{"formula": "tetragonal intermetallic Ti₂Zn₃In₃Cu₈", "sg": "P4/mmm, no. 123", "xc": "ML-DFT-r2SCAN", "B_0 [GPa]": 123}